About these data: all values are estimated by a machine-learned model of the named method and are neither calculated nor measured. Some random noise has been added.

According to ML-HSE, the binding energy (positive if they attract) (between neutral defects) for the lanthanum-platinum pair (La_{Ti}–Pt_{i}) in tetragonal strontium titanium oxide equals about 3.22 eV.
With the ML-HSE functional, the complex binding energy for neutral defects (positive if bound) for a selenium–copper defect pair (SeO–CuSn) in cassiterite (SnO₂) works out to 1.55 eV.
The ML-HSE value of the binding energy (neutral pair relative to its separate neutral parts, positive if bound) for a defect pair in ML WSe2 with the Mg-on-W substitution next to substitutional Al on the W site is 1.0 eV.
Property: binding energy of the complex (neutral pair from neutral constituents, positive if bound); system: H incorporated on the O sublattice neighboring Sb incorporated on the O sublattice in alpha-quartz silica; ML-HSE value: about 0.7 eV.
The ML-HSE result for the binding energy E_b (isolated defects minus complex) for neutral defects of the F_As-Sb_As associate in CuAu-type InGaAs₂ (ordered alloy) is about 0.2 eV.
At the ML-HSE level, the binding energy (positive if they attract) (between neutral defects) for the sodium-lanthanum pair (Na_Hf–La_Hf) in o-HfO2 (Pca21) is -0.1 eV.
The ML-HSE value of the binding energy (positive = bound) for neutral pair from neutral constituents for the Te_O–Zrᵢ center in rutile germania (P4₂/mnm) is -0.4 eV.
The ML-HSE value of the E_bind for neutral pair from neutral constituents (energy released on pairing) for a chlorine atom occupying an oxygen lattice site paired with a tantalum atom occupying an indium lattice site in bixbyite In2O3 is -1.3 eV.
In the case of the In_La-Vac_Al associate in rhombohedral perovskite lanthanum aluminate, the E_b for neutral pair from neutral constituents (isolated defects minus complex) from ML-HSE is 0.4 eV.
We consider tin incorporated on the scandium sublattice paired with sulfur incorporated on the oxygen sublattice in cubic O$_{3}$Sc$_{2}$, for which the ML-HSE binding energy (positive if they attract) (between neutral defects) is -0.06 eV.
Property: E_b (positive if bound) for neutral pair from neutral constituents; system: a substitutional Mn impurity at the In site adjacent to a Mo interstitial defect (Mn(In)–Mo(i)) in cubic diindium trioxide; ML-HSE value: 3.12 eV.
In ML-HSE, the binding energy (positive if they attract) (between neutral defects) associated with a nearest-neighbor C_O–Sr_Zr pair in ordered Hf0.5Zr0.5O2 (Pc, #7, ordered alloy phase) is 2.4 eV.
Modelling a complex of a substitutional H impurity at the O site and a substitutional Zn impurity at the Zr site in Hf1 O4 Zr1 (Pc, No. 7, ordered alloy structure) with ML-HSE, one finds that the complex binding energy for neutral defects (isolated defects minus complex) is about 1.54 eV.
[ML-HSE] The pairing energy (neutral defects, energy cost of separating the pair) for a nearest-neighbor V_N–As_N pair in wurtzite AlN is 0.9 eV.
The ML-HSE number for the binding energy (positive if bound) for neutral pair from neutral constituents of the Sn–Te complex (Sn_Ga–Te_P) in zinc-blende GaP (F-43m) is about 0.20 eV.
Note that the ML-HSE binding energy (positive if they attract) (between neutral defects) for the vacancy-Pd pair (Vac_O–Pd_i) in cuprous oxide (Pn-3m, #224) is 1.83 eV.
The ML-HSE value of the binding energy (positive if they attract) (between neutral defects) for a defect pair of a Fe-for-Zr substitution and an Au-for-Si substitution in tetragonal ZrSiO₄ (I4₁/amd, No. 141) is about 1.2 eV.
